Surrogate-model predictions

ML-estimated HSE06 gives a nearest-neighbor pair of tellurium in place of one germanium atom and an In_Ge substitution in germanium an association energy for In_Ge(-1) + Te_Ge(+2) → In_Ge–Te_Ge(+1) of 0.89 eV.
estimated HSE06 gives B on Zr's site next to N on O's site in monoclinic ZrO2 in P21/c a binding energy when E_F lies at the conduction band's bottom of -0.08 eV.
estimated DFT (r2SCAN) predicts that migration of the vanadium interstitial in cubic Y$_{2}$O$_{3}$ (yttrium oxide) in Ia-3 (bixbyite, singly positive) has a migration barrier of 1.83 eV.
estimated HSE06 gives substitutional boron on the silicon sublattice paired with a Nb_Si substitution in beta-Si3N4 (remark: shallow levels aren't counted) a thermodynamic -1/-2 level above the valence band of 4.73 eV.
ML-predicted HSE06 predicts that the In_Hf-Mg_Zr pair in HfZrO4 in Pc (an ordered alloy) (remark: shallow levels aren't counted) has a thermodynamic charge transition level (0/-1) from the valence band of 1.02 eV.
ML-HSE06 predicts that the interstitial Cr atom in charge state 0 in Si2N2O (orthorhombic) has a long-range migration barrier of 0.5 eV.
surrogate HSE06 gives Ga on S's site next to Si on W's site in tungstenite (WS2) in P63/mmc (remark: shallow levels aren't counted) an energy of the +1/0 transition above the valence band top of 0.04 eV.
estimated HSE06 predicts that Si in place of one C atom paired with an extra, interstitial K atom in 4H-SiC has an association energy for Si_C(+1) + K_i(+1) → Si_C–K_i(+2) of -0.03 eV.
ML-HSE06 predicts that an interstitial Be atom directly beside C substituting for N in wurtzite AlN (remark: shallow levels aren't counted) has a +2/+1 transition level relative to the CBM (downward) of 5.56 eV.
estimated HSE06 predicts that the vanadium interstitial adjacent to the Cu interstitial in ZnO has a binding energy (positive if they attract) (Cu_i(+1) + vanadium_i(+1) + e⁻ → Cu_i–vanadium_i(+1)) of 0.07 eV.
surrogate HSE06 gives the Al_Cd-Cl_Te complex in zinc-blende CdTe (remark: shallow levels aren't counted) a +2/0 level, VBM-referenced of 1.37 eV.
ML-estimated HSE06 gives substitutional La on the Ga site immediately neighbouring a vacancy left by a missing Ga atom in β-Ga2O3 a binding energy (attraction positive) for La_Ga(0) + v_Ga(-2) → La_Ga–v_Ga(-2) of 0.81 eV.